Learned estimates of DFT results for real and hypothetical materials.

a film of amorphous Zr₀.₂Si₀.₈O₂ on Si was studied in ML-r2SCAN with hybrid band edges, after melting in r2SCAN (remark: this method failed a lab check), where its electron barrier from Si into Si₀.₈Zr₀.₂O₂ equals 2.6 eV.